hexagonal Ba2Au2SnP (P-6m2) by ML-DFT (r2SCAN) → plasma frequency 3.14 eV
tetragonal Ca2Ni2In (P4/mbm) by ML-DFT (r2SCAN) → plasma frequency 3.70 eV
rhombohedral Sr8LaPt6 (R-3) by ML-DFT (r2SCAN) → plasma frequency 2.21 eV
orthorhombic CaTa4N6 (Cmcm) by ML-DFT (r2SCAN) → plasma frequency 2.85 eV